Estimates, from a fitted model

# ML-estimated atomic volume [Å³/atom]
Cs2TbF6, 20.0
S$_{0.7}$SrTe$_{0.3}$, 29.9
LaMgNO$_{4}$, 12.52
CaZnBi3AsF10, 15.80
CrFeSb$_{2}$O$_{7}$, 11.33
MnTl$_{2}$SiS$_{4}$, 24.8
AsClP4Pt2, 17.95
BaHfMn2O8, 14.79